# A fitted model's guesses for known or invented materials

ML-r2SCAN+rVV10 gives Ba2BiSe5 (Cm, #8) a plasma energy of 2.12 eV.